Estimated by a model fitted to DFT

Crystal & Space group & System & Theory & Remark & Result \\
\hline
β-Si3N4 & - & substitutional B on the Si site in the first coordination shell of Zr at a site normally held by Si & estimated HSE06 & shallow levels aren't counted & thermodynamic -1/-2 level above the valence band 4.94 eV \\
bulk 2H-WSe2 & - & Br on Se's site next to interstitial Na & estimated HSE06 & shallow levels aren't counted & (+2/0) level measured from the valence band maximum 1.42 eV \\
α-BeO & - & C atom occupying an O site paired with a Lu atom occupying a Be site & estimated HSE06 & shallow levels aren't counted & transition level above valence band (+5/+4) 0.2 eV \\
InGaZnO4 & P2/m & Mn_Zn-Fe_i complex, an ordered alloy & ML-predicted HSE06 & shallow levels aren't counted & (+2/+1) level measured from the valence band maximum 1.59 eV \\
HfZrO4 & Pc & Al at a site normally held by Hf directly beside Mg at a site normally held by Zr, an ordered alloy & surrogate HSE06 & shallow levels aren't counted & 0/-1 charge-state transition energy above the VBM 1.28 eV \\
c-silicon & - & defect pair of a substitutional Ta dopant and vanadium in an interstitial position & ML-HSE06 & shallow levels aren't counted & transition level above valence band (+2/+1) 0.5 eV \\
α-quartz SiO2 & P3221 & Re_Si substitution next to a Cu interstitial & ML-HSE06 & shallow levels aren't counted & position of the +1/0 level above the VBM 4.55 eV \\
polar orthorhombic HfO2 & - & As_O substitution next to a Co_i interstitial & estimated HSE06 & shallow levels aren't counted & ε(+7/+6) above the valence band maximum 1.12 eV \\
zinc-blende ZnS & F-43m & nearest-neighbor pair of Ti on the Zn site and Al replacing a Zn atom & ML-predicted HSE06 & shallow levels aren't counted & (+3/+2) level measured from the valence band maximum 0.92 eV \\
hexagonal La2O3 & - & vacant lanthanum site beside carbon replacing a lanthanum atom & estimated HSE06 & shallow levels aren't counted & thermodynamic -6/-8 level above the valence band 4.79 eV \\
sapphire (Al2O3) & - & nearest-neighbor pair of a nickel atom at an interstitial site and substitutional magnesium on the aluminum sublattice & ML-HSE06 & shallow levels aren't counted & ε(+1/0) above the valence band maximum 3.32 eV \\
zinc-blende ZnSe & - & nearest-neighbour pair of C occupying one Se site and Cl occupying one Se site & ML-estimated HSE06 & shallow levels aren't counted & thermodynamic +1/0 level above the valence band 0.28 eV \\